Machine-learning estimates for real and hypothetical materials (not calculations)

* Ga–Si glass (68 at.% Ga and 32 at.% Si, 2.352 g/cc): ML-r²SCAN+rVV10 (remark: a learned potential made the glass; the potential biases the coordination) mean coordination 5
* Si₀.₂₁₆C₀.₅₅₄N₀.₂₃:H glass (26 at.% H, 2.766 g/cc): ML-r²SCAN+rVV10 (remark: a learned potential made the glass; the potential biases the coordination) mean coordination 4
* Ge–As–S glass (26 at.% Ge, 30 at.% As and 44 at.% S): ML-r²SCAN+rVV10 (remark: a learned potential made the glass) mean coordination 3
* Nb–Te–Se–S glass (18 at.% Nb, 15 at.% Te, 22 at.% Se and 45 at.% S): ML-r²SCAN+rVV10 (remark: a learned potential made the glass) mean coordination 3
* Si₄H glass (2.139 g/cc): ML-r²SCAN+rVV10 (remark: a learned potential made the glass; the potential biases the coordination) mean coordination 4
* Ge–Te–Se glass (5 at.% Ge, 65 at.% Te and 30 at.% Se): ML-r²SCAN+rVV10 (remark: a learned potential made the glass) mean coordination 2
* W–Ni–Co–P glass (68 at.% W, 10 at.% Ni, 9 at.% Co and 13 at.% P): ML-r2SCAN meta-GGA (remark: a learned potential made the glass) mean coordination 12
* Ge–Sb–Se glass (42 at.% Ge, 16 at.% Sb and 42 at.% Se): ML-r²SCAN+rVV10 (remark: a learned potential made the glass) mean coordination 3
* amorphous Ge27In9Se64: ML-r²SCAN+rVV10 (remark: a learned potential made the glass) mean coordination 3
* amorphous Ge27Te39Hf34: ML-r²SCAN+rVV10 (remark: a learned potential made the glass) mean coordination 6
* amorphous Ge23In48Te29: ML-r²SCAN+rVV10 (remark: a learned potential made the glass) mean coordination 4
* Al–In–As–Te glass (19 at.% Al, 6 at.% In, 14 at.% As and 61 at.% Te): ML-r²SCAN+rVV10 (remark: a learned potential made the glass) mean coordination 3
* W–Co–Si–P glass (70 at.% W, 12 at.% Co, 13 at.% Si and 5 at.% P): ML-r2SCAN meta-GGA (remark: a learned potential made the glass) mean coordination 12
* amorphous Al56Fe27H17 at 2.864 g/cm³: ML-r²SCAN+rVV10 (remark: a learned potential made the glass; the potential biases the coordination) mean coordination 7
* Zr–Ta–Hf glass (60 at.% Zr, 29 at.% Ta and 11 at.% Hf): ML-r2SCAN meta-GGA (remark: a learned potential made the glass) mean coordination 12
* Zr–Ni–Co glass (61 at.% Zr, 25 at.% Ni and 14 at.% Co): ML-r2SCAN meta-GGA (remark: a learned potential made the glass) mean coordination 12